A fitted model's guesses for known or invented materials (not first-principles results)

Task: estimate the ML-r²SCAN shifted to the HSE06 gap result for Mn₂Na₃ClF₆ (R3̄c, rhombohedral).
Answer: refractive index n (λ = 589 nm) 1.5

Task: estimate the ML-r²SCAN result for Dy4Sc2ZnGa8Pd3 (F-43m).
Answer: T_D 303 K